Estimated by a model fitted to DFT

With ML-HSE06, we obtain for S substituting for O as a nearest neighbour of substitutional Fe on the Al site in alpha-Al2O3 a binding energy, neutral complex from neutral partners of 0.61 eV.
Calculations on the C_Ga-F_i complex in wurtzite GaN with ML-predicted HSE06 yield a binding energy for all-neutral constituents of 4.01 eV.
With ML-predicted HSE06, we obtain for a fluorine atom at an interstitial site next to interstitial nitrogen in monoclinic HfO2 (space group P21/c) a E_B (neutral) of 2.26 eV.
Calculations on a P_O substitution beside B at a Zn site in B4 ZnO with ML-predicted HSE06 yield a charge-neutral pair binding energy of 2.51 eV.
Calculations on F on C's site next to interstitial Mn in 4H-SiC (space group P63mc) with surrogate HSE06 yield a binding energy at E_F = the conduction band's bottom of 2.59 eV.
With estimated HSE06, we obtain for a complex of one F atom in an interstitial position and a single La atom replacing In at nearest-neighbour separation in bixbyite In2O3 (space group Ia-3) a pair binding energy at total charge 0 of 0.57 eV.
With ML-HSE06, we obtain for a vanadium interstitial defect next to substitutional zinc in silicon a binding energy (positive if they attract) (Fermi level at mid-gap) of 1.96 eV.